Machine-learning estimates for possibly hypothetical materials (not calculations):

- GdAl23ZrSi5O48 (Pm): ML-DFT-r2SCAN bulk elastic modulus 192 GPa